## glassy Si13Sb87 (at.%)
an ML model of a learned potential results
mass per unit volume: 5.4 g/cm^3

## hexagonal LiPd (10-11)/tetragonal Ca4As2O (001) Schottky contact
ML-r²SCAN+rVV10 with HSE06 band edges results
remark: this method failed a lab check
Schottky barrier height for electrons: 0.5 eV

## junction between CaHfxTi1−xO3 (x = 0.5) and NaSbO3, coherently strained to (001)-oriented GdScO3
an ML model of a dielectric-dependent hybrid+SOC results
remark: this method failed a lab check
E_v(CaHf0.5Ti0.5O3) - E_v(NaSbO3): 0.5 eV

## BaRaF4 [Pnma, no. 62]
ML-r²SCAN results
hole eff. mass: 9 m0

## CuHgPo2 [R-3m], (0001) surface
ML-r²SCAN results
work function: 4.7 eV

## BaCa5O6 [C2/m, no. 12], Ca monovacancy, in the growth limit that most favours this defect
ML-r²SCAN with HSE06 band edges results
remark: further charges may be stable
defect formation energy at mid-gap: 0.1 eV

## fluorite-type PtIn2 (111)/orthorhombic Zn2SnO4 (010) [spinel (110)] Schottky contact
ML-r²SCAN+rVV10 with HSE06 band edges results
remark: this method failed a lab check
Schottky barrier height for electrons: 0.4 eV

## V2NiB2 (112) surface [Immm, no. 71]
ML-r²SCAN results
surface energy σ: 3.1 J/m²

## 1L GeSe supported on Pt (110)
ML-r²SCAN+rVV10 with HSE06 band edges results
remark: this method failed a lab check
Schottky barrier height for electrons: 0.9 eV

## Ba6Tm2Tl4O15 [P2/c, no. 13]
ML-r²SCAN+U results
formation enthalpy: -2.4 eV atom⁻¹

## Sc7CoGe5Se14S4 [P-4, no. 81]
ML-r²SCAN+rVV10 results
modulus of elasticity in shear: 25 GPa

## CeCu5Sn [P3]
ML-r²SCAN results
modulus of elasticity in shear: 41 GPa